ML-r2SCAN+rVV10 gives the iridium (110)/beryllium selenide (110) interface (remark: this method failed a lab check) a work of separation per unit area of 2.18 J/m².

ML-r2SCAN+rVV10, quasi-harmonic to first order predicts that Bi3B3WS6O6 [C2] has a r²SCAN orientation-averaged coefficient of linear thermal expansion at 300 K of 10.4 ppm/K.